Estimates, from a fitted model

For each compound: ML-estimated band gap [electron-volts]; ML-estimated modulus of compression [GPa]; ML-estimated formation enthalpy per atom [eV atom⁻¹]; ML-estimated coefficient of thermal conductivity [W/(cm K)]; ML-estimated linear coefficient of thermal expansion [ppm/K]
Zn2.73Al0.144Ga0.036N2 | 1.8 150 -0.24 0.063 11.6
ZnH4N1.99O0.01 | 4.1 31.5 -0.31 0.0408 17.0
EuGa0.15In1.85As2 (P6_3/mmc) | 0.14 52 -0.74 0.0280 11.6
Mo0.9V0.1Se2 | 1.3 46.6 -0.76 0.151 9.3
AgSmHfS4 | 1.8 73 -1.64 0.0116 8.0
HfScNd2O6 | 4.8 168 -3.85 0.0275 7.9
PbS3 | 1.6 28.1 -0.32 0.0134 17.8
Sn2.5Pb0.5BrF5 | 3.7 23.0 -2.09 0.0065 24.9
SrCdGeSe4 | 2.5 35.2 -1.02 0.0080 13.3
FeGa2.2Al0.8 | 0.32 102 -0.24 0.0488 13.2
Tl2Zn2Cd2GeSe7 | 1.9 31.6 -0.58 0.0056 9.6
CuFeO2F (P2_1/m) | 2.0 116 -1.56 0.0425 10.0
LiEu2HO3 | 1.8 73 -2.55 0.0260 16.6
Sn0.35IrSe1.65 | 0.69 131 -0.44 0.0425 8.6
Ni0.94Sr0.06O | 3.6 185 -1.35 0.132 11.3
MgHg0.24Cd3.76S5 | 2.7 59 -0.92 0.0287 3.8
Yb6MoS12 | 1.6 71 -1.84 0.0127 11.8
Sn0.98Ge0.02S (Pnma) | 1.1 35.5 -0.53 0.0131 14.9
YbTlS2 | 1.7 50 -1.52 0.0136 14.9
EuNdNaS3 | 2.0 47.0 -2.17 0.0168 15.7
PbInO2Br | 3.0 52 -1.47 0.0147 14.5
Cd3As1.8P0.2 | 0.17 57 -0.14 0.0151 13.5
K4Rb3B7O14 | 5.8 35.0 -2.53 0.0180 24.2
Rb2Ga2S5 | 3.0 23.1 -1.15 0.0127 22.2